Estimated by a model fitted to DFT

- Cmcm CaTi2O4(001) on Fm-3m ZrC(100): estimated r²SCAN+rVV10 interfacial work of separation 1.3 J/m2